# Output of a DFT surrogate

Crystal, Functional, Interface energy per unit area [J/m^2]
BaSi6 on SiGe(001), ML-r²SCAN, 0.05